Estimates, from a fitted model

Columns: ML-estimated elastic constant C44 [GPa]; ML-estimated atomic volume Ω [Å³]
Pd0.92Rh0.08, 81, 14.7
Mg0.01Cd0.99Se, 15.4, 28
La11Sn8, 25.4, 33
ClISr, 13.3, 32
CsMgF3 (cesium magnesium fluoride), 23.4, 16.6
tetragonal CuO2Rb2 (space group I4/mmm), 9.7, 21
Ni0.97Pt0.03, 126, 11.1
Sr0.7Mn1.73Fe0.47Ca0.12Al1.98Si3O12, 92, 10.3